Machine-learning estimates, not calculations

ML-r²SCAN+rVV10 run on P4/nmm SrHCl(001) on Fm-3m LiI(100) finished: separation work = 0.59 J/m2
ML-r²SCAN+rVV10 run on Y(0001) on Al-ended Ti2AlN(0001) (211 MAX structure) (remark: this method has passed no lab check, and failed one on pairs that react) finished: ideal work of separation (W_sep) = 2.78 J/m2
ML-r²SCAN+rVV10 run on Ti9Se2 (010) (Pbam)/Nb3S4 (11-20) (P63/m) interface finished: separation work = 1.63 J/m2
ML-r²SCAN+rVV10 run on Ir (100) (Fm-3m)/Ti2GaN (10-11) (P63/mmc) interface finished: separation work = 4.9 J/m2
ML-r²SCAN+rVV10 run on Au (001)/α-cristobalite-type SiO2 (001) interface (remark: this method failed a lab check: a work of adhesion's change between two substrates) finished: ideal work of separation (W_sep) = 1.21 J/m2
ML-r²SCAN+rVV10 run on TiRe (100) (Pm-3m)/Zr5Te4 (100) (I4/m) interface finished: separation work = 3.05 J/m2
ML-r²SCAN+rVV10 run on Yb (100) (Fm-3m)/GaSe (0001) (P-6m2) interface (remark: this method failed a lab check: work of separation) finished: separation work = 1.02 J/m2
ML-r²SCAN+rVV10 run on AlSb (111)B (F-43m)/BaMg2P2 (0001) (P-3m1) interface finished: separation work = 1.15 J/m2
ML-r²SCAN+rVV10 run on InBi (001) (P4/nmm)/W (100) (Im-3m) interface finished: separation work = 2.82 J/m2
ML-r²SCAN+rVV10 run on Ni(001) on Si-ended Mo3Si(110) (A15 structure) (remark: this method has passed no lab check, and failed one on pairs that react) finished: ideal work of separation (W_sep) = 4.26 J/m2
ML-r²SCAN+rVV10 run on Sr3Sn2O7 (100) (Cmcm)/SrHBr (001) (P4/nmm) interface finished: separation work = 0.43 J/m2
ML-r²SCAN+rVV10 run on LiTl (100) (Pm-3m)/PtP2 (110) (Pa-3) interface (remark: this method failed a lab check: work of separation) finished: separation work = 1.91 J/m2